Surrogate-model predictions

Task: estimate the ML-HSE06 result for the Si-Sr pair (Si_O–Sr_Hf) in ordered Hf0.5Zr0.5O2 in Pc (ordered alloy) (remark: shallow levels aren't counted).
Answer: transition level below conduction band (-2/-3) 1.58 eV